## AgCuPtS2 (space group I4/mmm)
ML-r2SCAN+rVV10 results
minimum plasma frequency: 1.58 eV

## Y6Zn22Si3Pd9 (space group P2/m)
ML-r2SCAN results
minimum plasma frequency: 2.44 eV

## Mg13Sr2 (space group P-1)
ML-r2SCAN results
minimum plasma frequency: 4.05 eV

## Y2Ni3SiGe4 (space group P-4m2)
ML-r2SCAN results
minimum plasma frequency: 2.67 eV

## Hf3NbC4 (space group Cmmm)
ML-r2SCAN results
minimum plasma frequency: 5.12 eV

## La4CuAg3 (space group P4/mmm)
ML-r2SCAN results
minimum plasma frequency: 4.27 eV

## PtFAs2 (space group P-3m1)
ML-r2SCAN results
minimum plasma frequency: 3.38 eV

## Y4Ir3Ga16 (space group P4/mmm)
ML-r2SCAN results
minimum plasma frequency: 1.77 eV

## Zr2Ir5Sn (space group Pbam)
ML-r2SCAN results
minimum plasma frequency: 2.02 eV

## Sc3In4Si4 (space group P-3m1)
ML-r2SCAN results
minimum plasma frequency: 2.65 eV

## Ni2PdHg8 (space group Cmmm)
ML-r2SCAN results
minimum plasma frequency: 4.36 eV

## MgZn2Al (space group P63/mmc)
ML-r2SCAN results
minimum plasma frequency: 5.81 eV

## ZrNi2Ge2 (space group P4/nmm)
ML-r2SCAN results
minimum plasma frequency: 3.49 eV

## YCoSb (space group P-62m)
ML-r2SCAN results
minimum plasma frequency: 0.92 eV

## HfV4P4 (space group I4/m)
ML-r2SCAN results
minimum plasma frequency: 2.02 eV

## Ca5Dy4In4Ni3Pt2 (space group P-3m1)
ML-r2SCAN results
minimum plasma frequency: 2.03 eV